A fitted model's guesses for materials that may not exist (not calculations)

Ti5ScSe6 [C2/m] by ML-HSE06 -> estimated band gap 0.0 eV
Ga3Te4 [Pm-3m] by ML-r2SCAN -> electrical resistivity at 300 K 46 uOhm cm
orthorhombic Ba₂ZnAs₂ (110)/orthorhombic Al₂TiO₅ (010) interface by ML-r2SCAN+rVV10 (remark: this method failed a lab check) -> ideal work of separation (W_sep) 0.7 J/m2
amorphous Ge₁₇S₅₃Si₁₈Te₁₂ by ML-r2SCAN+rVV10 (remark: a learned potential made the glass) -> ρ 2.8 g/cm^3
CaMgAuZn [P4/n] by ML-r2SCAN -> estimated band gap 0.0 eV
CsBeVO4 [Pnma] by ML-r2SCAN -> electron effective mass 6 m0
GePd4Al [Cmmm], neutral Ge vacancy, Ge-rich by ML-r2SCAN -> formation energy E_f 1.3 eV
orthorhombic Mg₂BeSeS₂ [Immm] by ML-r2SCAN -> electron effective mass 0.4 m0
monoclinic ZnGaAl₂GeN₅ [P2₁], (001) slab by ML-r2SCAN -> E_vac − E_VBM 5.8 eV
rhombohedral ZrWVO₆ [R3m] by ML-r2SCAN+U (remark: without LO-TO splitting) -> highest optical phonon frequency at Γ 811 1/cm
Al₀.₇Mg₀.₃O₁.₃₅/1L-MoTe₂ interface by ML-r2SCAN with hybrid band edges (remark: a learned potential made the glass; this method failed a lab check) -> electron injection barrier 2.0 eV
amorphous Ta₀.₇₅S₀.₂₅ by ML-r2SCAN with HSE06's shift (remark: a learned potential made the glass; this method failed a lab check) -> estimated optical band gap (Tauc) 2.9 eV
tetragonal Pt₃Be₂Ag [P4/mmm] by ML-r2SCAN -> modulus of elasticity in shear 76 GPa
PtBi/AlGaAs₂ (001) by ML-r2SCAN with HSE06 band edges (remark: this method failed a lab check) -> electron Schottky barrier 1.0 eV
CoSi₂ (111)/1L-InSe junction by ML-r2SCAN+rVV10 with HSE06 band edges (remark: this method failed a lab check) -> electron Schottky barrier 0.7 eV
tetragonal ZnSn₂ [I4/mcm] by ML-PBEsol -> electrical resistivity at 300 K 14 uOhm cm